Values estimated by a neural network for materials that may not exist (not simulated directly).

Calculations on Cs6 Ge2 Hf1 O12 Rb2 Sn1 [P3m1, #156] with ML-r2SCAN yield a static permittivity of 10.